Estimates from a network trained on simulations for possibly hypothetical materials

In0.6875Al0.1875Ga0.125As/Zn0.375Cd0.625Se0.9375Te0.0625 heterojunction, strained to In0.75Al0.25As (001) / ML-HSE06+SOC (remark: this method failed a lab check) / conduction band lineup (Zn0.375Cd0.625Se0.9375Te0.0625 measured from In0.6875Al0.1875Ga0.125As): 0.12 eV